Estimated by a model fitted to DFT

orthorhombic hafnium oxide (HfO₂) in Pca2₁, (Ti_Hf–B_Hf) defect complex by ML-estimated HSE (remark: shallow levels aren't counted) → transition level above valence band (0/-1) 1.14 eV
4H-silicon carbide, vanadium substitutional on carbon complexed with a scandium substitutional on carbon by ML-predicted HSE → binding energy (positive if they attract) (between neutral defects) 1.38 eV